{"compound": "Cr3KS3(130) slab", "space_group": "Fmmm, No. 69", "method": "ML-r²SCAN+rVV10", "ionization potential [eV]": 3.8}
{"compound": "Rb3Mg2MnCl9", "space_group": "P-3m1", "system": "(11-20) surface", "method": "ML-r²SCAN+U", "ionization potential [eV]": 7.0}
{"compound": "TiHf2N4(100) slab", "space_group": "Pnma, No. 62", "method": "ML-r²SCAN", "ionization potential [eV]": 5.3}
{"compound": "PtTeO3", "space_group": "P21/m", "system": "(100) surface", "method": "ML-r²SCAN+rVV10", "ionization potential [eV]": 4.7}
{"compound": "SrLa2HgS5", "space_group": "I4/mcm", "system": "(102) surface", "method": "ML-r²SCAN+rVV10", "ionization potential [eV]": 5.2}
{"compound": "Ba2Se5(110) slab", "space_group": "C2/m, No. 12", "method": "ML-r²SCAN", "ionization potential [eV]": 4.4}
{"compound": "WMnCa2O6(10-11) slab", "space_group": "R3, No. 146", "method": "ML-r²SCAN+rVV10", "ionization potential [eV]": 3.8}
{"compound": "K2USe2O10", "space_group": "Pnma", "system": "(013) surface", "method": "ML-r²SCAN", "ionization potential [eV]": 7.4}